# Values estimated by a neural network for known or invented materials

Crystal	Method	Remark	Formation energy [eV per atom]
aluminum hafnium tellurium oxide glass (Al<sub>0.83</sub>Hf<sub>0.13</sub>Te<sub>0.04</sub>O<sub>1.585</sub>)	ML-r2SCAN+rVV10	a learned potential made the glass	-3.22
S-Sb-Ge glass (36 at.% Sb and 15 at.% Ge, balance S)	ML-r2SCAN+rVV10	a learned potential made the glass	-0.15
indium silicon aluminum tin oxide glass (Si/(In+Si+Al+Sn) = 0.29, Al/(In+Si+Al+Sn) = 0.28, Sn/(In+Si+Al+Sn) = 0.12)	ML-r2SCAN+rVV10	a learned potential made the glass	-2.50
silicon boron yttrium oxide glass (B/(Si+B+Y) = 0.25, Y/(Si+B+Y) = 0.19)	ML-r2SCAN+rVV10	a learned potential made the glass	-3.03
tin gallium zinc oxide glass (Ga/(Sn+Ga+Zn) = 0.35, Zn/(Sn+Ga+Zn) = 0.3)	ML-r2SCAN+rVV10	a learned potential made the glass	-1.80
titanium aluminum zirconium oxide glass (Al/(Ti+Al+Zr) = 0.39, Zr/(Ti+Al+Zr) = 0.08)	ML-r2SCAN+rVV10	a learned potential made the glass	-3.30
amorphous Fe89Co6P5	ML-r2SCAN	a learned potential made the glass	0.05
tantalum titanium germanium oxide glass (Ti/(Ta+Ti+Ge) = 0.32, Ge/(Ta+Ti+Ge) = 0.08)	ML-r2SCAN+rVV10	a learned potential made the glass	-3.00
niobium lanthanum oxide glass (La/(Nb+La) = 0.37)	ML-r2SCAN+rVV10	a learned potential made the glass	-3.23
Cr-B-Co-Ni glass (13 at.% B, 10 at.% Co and 5 at.% Ni, balance Cr)	ML-r2SCAN	a learned potential made the glass	0.31
S-Si-Se-Te glass (23 at.% Si, 14 at.% Se and 14 at.% Te, balance S)	ML-r2SCAN+rVV10	a learned potential made the glass	-0.40
Ca-Si-Mo-W glass (15 at.% Si, 5 at.% Mo and 3 at.% W, balance Ca)	ML-r2SCAN	a learned potential made the glass	0.00